Properties predicted by machine learning for materials that may not exist

With ML-r2SCAN+rVV10 with HSE06 band edges, we obtain for a Zn vacancy defect (VZn) in CsBiZn2Cl8 (R-3) (in the growth regime where the defect forms most readily) (remark: further charges may be stable) a formation energy with the Fermi level at midgap of 0.85 eV.